formula  symmetry  system  theory  remark  result
ScGa on BP(001)  -  -  ML-r2SCAN  -  interfacial energy 0.38 J/m^2
orthorhombic SiSe$_{2}$(100)/orthorhombic Te$_{2}$SO$_{7}$(110) heterointerface  -  -  ML-r2SCAN+rVV10 with HSE06 band edges  -  valence band step from Te$_{2}$SO$_{7}$ to SiSe$_{2}$ 1.73 eV
P21/m HfTe3(001) on P63/mmc GaSe(0001)  -  -  ML-r2SCAN+rVV10 with HSE06 band edges  this method failed a lab check  n-type Schottky barrier height 1.35 eV
tetragonal YPdSi$_{2}$P (110)  I4mm  -  ML-PBEsol  -  surface formation energy 1.02 J/m^2
interface of AlAsSb (Sb fraction 0.875) with In$_{0.125}$Al$_{0.875}$As$_{0.1875}$Sb$_{0.8125}$, (001) orientation, at the in-plane lattice constant of AlAs$_{0.375}$Sb$_{0.625}$  -  -  ML-HSE06+SOC  this method failed a lab check  conduction band step from AlAs$_{0.125}$Sb$_{0.875}$ to In$_{0.125}$Al$_{0.875}$As$_{0.1875}$Sb$_{0.8125}$ -0.01 eV
EuMnSi  Pnma  Eu and Mn on each other's sites, charge: 0  ML-r2SCAN  -  formation energy of a close antisite pair 2.08 eV
rhombohedral CdAlSbS  R3m  pair of Cd_Al and Al_Cd antisite defects, charge: 0  ML-r2SCAN+rVV10  -  formation energy of a close antisite pair 1.37 eV
orthorhombic (SeO$_{2}$)$_{8}$Ag(PF$_{6}$)$_{7}$F$_{6}$  Cmmm  -  ML-r2SCAN  -  ε$_{∞}$ (r2SCAN) 2.23
tetragonal BaAuGaSe$_{3}$  P4/mcc  -  ML-r2SCAN  -  high-frequency dielectric constant ε$_{∞}$ 6.58
BiLaS3  P21/m  at 300 K  ML-r2SCAN+rVV10  -  isotopically pure κ$_{ph}$ 1.78 W/(m·K)
Na3TaZn3S7  R3  Zn migration by the interstitial mechanism, charge: 2, path: the easiest  ML-HSE06 on a learned potential's paths  -  migration energy 0.51 eV
Sr3Al3Ge2AsO14  P321  Li on Sr's site  ML-HSE06  further charges may be stable  charge-state transition level (0/−) referenced to the VBM 1.05 eV
monoclinic MgNb$_{2}$O$_{4}$  Pm  -  ML-r2SCAN  -  rigidity modulus 100 GPa
rhombohedral KIr$_{2}$O$_{6}$  R3  -  ML-r2SCAN  -  enthalpy of formation -0.98 eV/atom
brookite-structured TiO$_{2}$(110)–Cu$_{3}$Au(111) interface  -  -  ML-r2SCAN+rVV10  this method failed a lab check  work of separation 0.78 J/m^2
MoB2  R-3m  (01-18) surface  ML-PBEsol  -  vacuum work function 4.56 eV
monoclinic CuHg$_{2}$InSe$_{4}$  Cm  hydrogen in an interstitial position (H$_\text{i}$)  an ML model of the study of a defect (r2SCAN+rVV10, against HSE06's band edges)  further charges may be stable  defect formation energy (DFE) with E$_{F}$ at the center of the band gap, under defect-favoring growth conditions 0.94 eV
α-SeO$_{2}$(100)/tetragonal KN$_{3}$(112) interface  -  -  ML-r2SCAN+rVV10  this method failed a lab check  work of separation 0.25 J/m^2
a-SiO$_{2}$/a-HfO$_{2}$ (oxide layer: 50% Ag + 50% Ti, 3.6×10¹⁴ cations/cm²)  -  -  ML-r2SCAN  a learned potential made the glass; this method failed a lab check; the HfO2 is largely crystalline  threshold-voltage change (ΔV$_{TH}$) -0.639 V
tetragonal Ti$_{5}$CrGa$_{2}$  P-4m2  neutral titanium vacancy (VTi), Ti-rich chemical potentials  ML-r2SCAN  -  formation enthalpy 1.33 eV
trigonal SrI$_{2}$·6H$_{2}$O (12-31)  P321  from the bulk band edges  ML-HSE06  -  IP 6.40 eV
Co$_{0.64}$B$_{0.33}$Ti$_{0.03}$ metallic glass  -  -  ML-r2SCAN  a learned potential made the glass; the modulus is about 15% above a fully relaxed glass's  Young's modulus E 213 GPa
rhombohedral NiZrO$_{3}$ (0001)  R-3  -  an ML model of the study of adsorption in HSE06 (starting from r2SCAN's structures)  -  E$_{ads}$(H) from HSE06 0.80 eV
cubic KMgInCu$_{2}$Rh$_{2}$Au  P-43m  -  ML-r2SCAN  -  rigidity modulus 27.4 GPa